Estimated by a model fitted to DFT

According to ML-estimated HSE06, a defect pair of Y incorporated on the Si sublattice and Ga incorporated on the Si sublattice in quartz (SiO2) (P3_221, no. 154) (remark: shallow levels aren't counted) has a (−1/−2) charge transition level above the VBM of 3.7 eV.

At the ML-HSE06 level, a defect pair of interstitial Cl and a Ge substitutional in diamond (C) (remark: shallow levels aren't counted) shows a (+1/0) charge transition level above the VBM of 2.88 eV.

According to ML-predicted HSE06, a defect pair of Pd incorporated on the C sublattice and Ga incorporated on the Si sublattice in 4H-SiC (remark: shallow levels aren't counted) has a (0/−1) charge transition level above the VBM of 2.01 eV.

According to ML-HSE06, F on N's site next to Re on Ga's site in wurtzite GaN (P63mc) has an Eb (positive if bound) for neutral defects of 1.19 eV.

According to estimated HSE06, a defect pair of an O vacancy defect and Ge incorporated on the Al sublattice in θ-Al2O3 (C2/m, no. 12) has an Eb (positive if bound) for neutral defects of 1.91 eV.

According to estimated HSE06, Ca on Ga's site next to Mg on Ga's site in zinc-blende GaAs (F-43m) (remark: shallow levels aren't counted) has a (−1/−2) charge transition level above the VBM of 0.32 eV.

At the estimated HSE06 level, a defect pair of Nb incorporated on the Si sublattice and Be incorporated on the Si sublattice in Si2N2O (Cmc2_1, no. 36) (remark: shallow levels aren't counted) shows a (0/−1) charge transition level above the VBM of 1.08 eV.

At the ML-HSE06 level, a defect pair of Sc incorporated on the Hf sublattice and Lu incorporated on the Hf sublattice in polar orthorhombic HfO2 (Pca2_1, no. 29) (remark: shallow levels aren't counted) shows a (+2/+1) charge transition level below the CBM of 5.67 eV.

According to ML-predicted HSE06, a defect pair of a B vacancy defect and Ca incorporated on the B sublattice in h-BN (remark: shallow levels aren't counted) has a (0/−1) charge transition level above the VBM of 2.33 eV.

At the ML-HSE06 level, Cl on O's site next to Si on O's site in beta-Ga2O3 (C2/m) (remark: shallow levels aren't counted) shows a (+3/+1) charge transition level above the VBM of 2.16 eV.

At the estimated HSE06 level, a defect pair of interstitial vanadium and a Bi substitutional in diamond cubic Si (Fd-3m, no. 227) shows an Eb (positive if bound) for Bi(Si)^{+1} + vanadium(i)^{+1} ⇌ (Bi(Si)–vanadium(i))^{+2} of -0.15 eV.

According to ML-estimated HSE06, I on O's site next to interstitial O in monoclinic ZrO2 (P21/c) (remark: shallow levels aren't counted) has a (+5/+3) charge transition level above the VBM of 0.47 eV.

According to ML-HSE06, a defect pair of an O vacancy defect and P incorporated on the La sublattice in hexagonal La2O3 (P-3m1, no. 164) has an Eb (positive if bound) for Fermi energy at the conduction band edge of 0.9 eV.

At the estimated HSE06 level, a defect pair of W incorporated on the In sublattice and Ga incorporated on the P sublattice in zinc-blende InP (F-43m, no. 216) (remark: shallow levels aren't counted) shows a (0/−1) charge transition level above the VBM of 1.24 eV.

At the ML-estimated HSE06 level, a defect pair of Y incorporated on the Ce sublattice and an O antisite on the Ce site in ceria (CeO2) (Fm-3m, no. 225) (remark: shallow levels aren't counted) shows a (+2/+1) charge transition level above the VBM of 0.76 eV.

At the ML-estimated HSE06 level, a defect pair of interstitial Na and Hf incorporated on the Cu sublattice in cuprite (Cu2O) shows an Eb (positive if bound) for Fermi energy at the valence band edge of -0.46 eV.

At the estimated HSE06 level, a defect pair of interstitial N and Re incorporated on the Ca sublattice in CaF2 (Fm-3m, no. 225) (remark: shallow levels aren't counted) shows a (+2/+1) charge transition level above the VBM of 3.95 eV.

According to estimated HSE06, Hf on In's site next to a vacancy of In in bixbyite In2O3 (Ia-3) (remark: shallow levels aren't counted) has a (+2/+1) charge transition level above the VBM of 0.49 eV.

According to ML-HSE06, a defect pair of interstitial N and interstitial Li in MgO (Fm-3m, no. 225) (remark: shallow levels aren't counted) has a (+1/0) charge transition level above the VBM of 2.55 eV.

According to ML-r2SCAN, He hopping between interstitial positions in ordered In0.5Ga0.5As (P-4m2, no. 115) (ordered zinc-blende, q = +2) has a migration barrier of 0.73 eV.

According to ML-estimated HSE06, a defect pair of interstitial Mn and Y incorporated on the Ti sublattice in anatase TiO2 (I4_1/amd, no. 141) has an Eb (positive if bound) for Fermi energy at the conduction band edge of 0.11 eV.